These calculated values have been blurred a little, so none is exact.

If approximate r²SCAN is used for diffusion of Ni-site Nb via Ni vacancies in orthorhombic nickel monosilicide, the resulting upper bound on the migration barrier (in all three dimensions) is about 2.66 eV.
Entry for interstitial Sn (Sn(i)) diffusion in wurtzite aluminum nitride (q=0) (remark: r2SCAN's barrier changed by +0.33 eV from the smaller supercell to the larger, so it may not be converged in the cell's size): approximate r²SCAN upper bound on the migration barrier (in all three dimensions) = about 1.94 eV.
With approximate r²SCAN, the upper bound on the migration barrier (in all three dimensions) for diffusion of O-site C via O vacancies in monoclinic hafnium oxide (q=0) is 3.4 eV.
With the approximate r²SCAN functional, the upper bound on the migration barrier (within the (1 0 0) plane) for interstitial Zr (Zr(i)) diffusion in θ-alumina (q=+2) works out to about 2.5 eV.
Checked the approximate r²SCAN upper bound on the migration barrier (in all three dimensions) for interstitial Mn (Mn(i)) diffusion in rutile germanium dioxide (q=+1, unpaired electrons: 4) (remark: At the lowest form or the saddle a carrier is only weakly bound, and spreads over much of the supercell) and got about 1.31 eV.
In approximate r²SCAN, the upper bound on the migration barrier (in all three dimensions) associated with interstitial Mo (Mo(i)) diffusion in monoclinic hafnium oxide (q=+2, unpaired electrons: 2) is 3.3 eV.
For a system consisting of interstitial Al (Al(i)) diffusion in α-quartz germanium dioxide (q=+3), the approximate r²SCAN upper bound on the migration barrier (in all three dimensions) is about 1.03 eV.
System: interstitial Ta (Ta(i)) diffusion in 4H-silicon carbide (q=0, unpaired electrons: 1); functional: approximate r²SCAN; upper bound on the migration barrier (in all three dimensions): 2.94 eV.
For interstitial vanadium diffusion in zircon-type hafnium silicate (q=+2, unpaired electrons: 3), the approximate r²SCAN upper bound on the migration barrier (in all three dimensions) is 3.65 eV.
Our approximate r²SCAN estimate of the upper bound on the migration barrier (in all three dimensions) for interstitial Ge (Ge(i)) diffusion in tetragonal tin monoxide (q=0) is 1.83 eV.
The upper bound on the migration barrier (in all three dimensions) obtained with approximate r²SCAN for diffusion of C-site B via C vacancies in 4H-silicon carbide (q=+1) is about 5.84 eV.
The approximate r²SCAN upper bound on the migration barrier (within the (0 0 1) plane) for interstitial Mg (Mg(i)) diffusion in ordered crystalline IGZO (q=+2) is about 1.5 eV.
